Estimates for ideal, clean interfaces

Mo (100) [Im-3m] deposited on Ni2Ge (001) [Pnma] was studied in ML-r2SCAN+rVV10, where its separation work equals 4.7 J m-2.

Within ML-r2SCAN+rVV10, Ti2N (111) [P42/mnm] deposited on Nb3S4 (10-10) [P63/m] is found to have a separation work of 2.74 J m-2.

Within ML-r2SCAN+rVV10, ZnSe2 (110) [Pa-3] deposited on Zn2SnO4 (010) [Imma] [spinel (110)] is found to have a separation work of 0.75 J m-2.

Within ML-r2SCAN+rVV10, Ir (100) [Fm-3m] deposited on Ti2N (210) [P42/mnm] is found to have a separation work of 5.66 J m-2.

Nb (100) [Im-3m] deposited on GaP (110) [F-43m] was studied in ML-r2SCAN+rVV10 (remark: this method failed a lab check: work of separation), where its separation work equals 3.48 J m-2.

TlAgTe (100) [Pnma] deposited on AgLaOS (001) [P4/nmm] was studied in ML-r2SCAN+rVV10, where its separation work equals 1.12 J m-2.

Within ML-r2SCAN+rVV10, ScSb (100) [Fm-3m] deposited on WSi2 (101) [I4/mmm] is found to have a separation work of 1.51 J m-2.

Within ML-r2SCAN+rVV10, HoTl (111) [Pm-3m] deposited on Mo (111) [Im-3m] is found to have a separation work of 3.3 J m-2.

Fddd TiSi2(001) on I41md TaP(001) was studied in ML-r2SCAN+rVV10, where its separation work equals 4.6 J m-2.

Within ML-r2SCAN+rVV10, NiSb (10-10) [P63/mmc] deposited on MgSiN2 (100) [Pna21] (remark: this method failed a lab check: work of separation) is found to have a separation work of 0.99 J m-2.

Within ML-r2SCAN+rVV10, CaF2 (111) [Fm-3m] deposited on SrCaSn (001) [Pnma] is found to have a separation work of 0.46 J m-2.

LaB6 (111) [Pm-3m] deposited on NdMg2 (111) [Fd-3m] was studied in ML-r2SCAN+rVV10, where its separation work equals 2.16 J m-2.

PdCoO2 (01-12) [R-3m] deposited on Pb2OClF (001) [Cmme] was studied in ML-r2SCAN+rVV10 (remark: this method failed a lab check: work of separation), where its separation work equals 0.94 J m-2.

Cu3Au (100) [Pm-3m] deposited on SnTe (111) [Fm-3m] was studied in ML-r2SCAN+rVV10 (remark: this method failed a lab check: work of separation), where its separation work equals 1.38 J m-2.

Pm-3m SrMg(100) on Fm-3m PbSe(110) was studied in ML-r2SCAN+rVV10 (remark: this method failed a lab check: work of separation), where its separation work equals 1.36 J m-2.

Within ML-r2SCAN+rVV10, R-3m HgIn(01-12) on Pnma PtSi(100) is found to have a separation work of 1.94 J m-2.

Within ML-r2SCAN+rVV10, V3Si (100) [Pm-3n] deposited on Ni5Ge3 (100) [C2] is found to have a separation work of 5.4 J m-2.

Within ML-r2SCAN+rVV10, MoGe2 (001) [Pnma] deposited on YSi2 (11-20) [P6/mmm] is found to have a separation work of 2.5 J m-2.

Ta4AlC3 (0001) [P63/mmc] deposited on YPt2 (100) [Fd-3m] was studied in ML-r2SCAN+rVV10, where its separation work equals 4.11 J m-2.

Fe3Al2Si4 (010) [Cmcm] deposited on Li2Se (111) [Fm-3m] was studied in ML-r2SCAN+rVV10 (remark: this method failed a lab check: work of separation), where its separation work equals 0.93 J m-2.

Within ML-r2SCAN+rVV10, Hf5Te4 (100) [I4/m] deposited on In (001) [I4/mmm] is found to have a separation work of 1.13 J m-2.

Pt3Sn(111) on YB-ended YB2(11−21) (aluminium diboride structure) was studied in ML-r2SCAN+rVV10 (remark: this method has passed no lab check, and failed one on pairs that react), where its ideal work of separation (W_sep) equals 3.27 J m-2.

NbP (103) [I41md] deposited on Ta2B (101) [I4/mcm] was studied in ML-r2SCAN+rVV10, where its separation work equals 3.9 J m-2.

Within ML-r2SCAN+rVV10, TaN (100) [Fm-3m] deposited on YZn (100) [Pm-3m] is found to have a separation work of 2.81 J m-2.

Within ML-r2SCAN+rVV10, PrHg (100) [Pm-3m] deposited on TiGa3 (101) [I4/mmm] is found to have a separation work of 2.75 J m-2.

Within ML-r2SCAN+rVV10, Zn (0001) [P63/mmc] deposited on PtAl (111) [P213] is found to have a separation work of 2.79 J m-2.

Within ML-r2SCAN+rVV10, PdAs2 (110) [Pa-3] deposited on LaMg2 (110) [Fd-3m] is found to have a separation work of 2.98 J m-2.

Within ML-r2SCAN+rVV10, Ni2Si (100) [Pnma] deposited on GaP (111)B [F-43m] (remark: this method failed a lab check: work of separation) is found to have a separation work of 2.89 J m-2.

Within ML-r2SCAN+rVV10, Pd13Te3 (100) [Fd-3m] deposited on Te (10-10) [P3121] (remark: this method failed a lab check: work of separation) is found to have a separation work of 1.73 J m-2.

P-6m2 NbN(10-10) on P4/mmm TiAl(101) was studied in ML-r2SCAN+rVV10, where its separation work equals 3.25 J m-2.

Within ML-r2SCAN+rVV10, TiRe (111) [Pm-3m] deposited on Rh (111) [Fm-3m] is found to have a separation work of 5.13 J m-2.

Within ML-r2SCAN+rVV10, AuZn (100) [Pm-3m] deposited on KTaO3 (100) [Pm-3m] (remark: this method failed a lab check: work of separation) is found to have a separation work of 0.54 J m-2.